Estimates, from a fitted model

ML-estimated modulus of rigidity [gigapascals]:
barium aluminum germanide Ba14Al8Ge3: 12.9
TlBi3O5: 20.4
intermetallic MnCo: 91
rubidium niobium sodium sulfide Rb2NbNaS4: 8.0
barium magnesium fluoride BaMg2F6: 36.5
intermetallic Sc3Co2Ga7: 63
cubic intermetallic Ni1.6Mn1.4Sn (Fm-3m, #225): 47.0
tetragonal sodium bromide NaBr2 (P4_2/mnm, #136): 5.6
silver mercury fluoride Ag3Hg2F7: 10.7
NbB0.7712C0.1928: 202
cubic Ni3Al2(GeO4)3 (Ia-3d, #230): 95
TaVBi2O8: 44.6
gadolinium strontium yttrium oxide Gd2SrY2O7: 70
Cu2Ga0.09Ge0.91Se3: 21.8
LiCoBr3: 8.8
aluminum phosphide Al2P: 42.7
Mn2SbF: 22.1
Al0.1Si0.9H0.019O1.984: 47.1
Sr(HO)2: 19.6
hexagonal barium holmium lanthanum oxide Ba3HoLa3O9 (P6_3cm, #185): 46.0
ErFeP2: 71
Fe2Si2O7: 65
Y2Zr2S2O5: 68
vanadium silicide V5Si4: 118
P4/mbm Sm2MgSi2: 57
Ba2SiH2S5: 15.2
NbCr2PO8: 79
Fe2.925Ca0.081Mg0.0483Mn0.0207Al1.9Si3O12: 94
Si0.9Ge0.1B0.015C1.017: 180
intermetallic PrCdIr: 30.9
ferric sulfide: 37.9
Ag4Ge4Y3: 51